Estimates, from a fitted model

# ML-estimated band gap [electron volts]; ML-estimated enthalpy of formation from the elements [eV/atom]
Ti2ZnP2O10 = 3.40 -2.76
PbTe0.45O0.3465Sn0.0035S0.2 = 0.67 -0.66
Ce0.95La0.05Cd3As3 = 0.41 -0.59
Ag2ISe10 = 1.60 -0.04
KScSe1.7Mo0.3O6 = 4.02 -2.02
VTe4Ag3 = 0.61 -0.17
Eu7(SnS3)5 = 1.42 -1.53
CdAgSb0.03As0.97S3 = 2.13 -0.34